Predictions of a model fitted to DFT for known or invented materials.

## Ti3WO8 (Pm, No. 6)
ML-r2SCAN+U results
predicted band gap Eg: 0.64 eV

## La2Ag2As3 (C2/m, No. 12)
ML-r2SCAN0 results
predicted band gap Eg: 0.95 eV

## CsTiP2O7 (P2_1/c, No. 14)
ML-r2SCAN+U results
predicted band gap Eg: 1.95 eV

## Rb2TlHgOF5 (P1, No. 1)
ML-r2SCAN meta-GGA results
predicted band gap Eg: 1.19 eV

## Rh2CrGa (P4/mmm, No. 123)
ML-r2SCAN meta-GGA results
predicted band gap Eg: 0.00 eV

## LiZnTiWO6 (P-1, No. 2)
ML-r2SCAN+rVV10 results
predicted band gap Eg: 0.56 eV

## YTa6Zn3BiPd11 (Cm, No. 8)
ML-r2SCAN meta-GGA results
predicted band gap Eg: 0.00 eV

## NaRhS2 (P-3m1, No. 164)
ML-r2SCAN meta-GGA results
predicted band gap Eg: 1.23 eV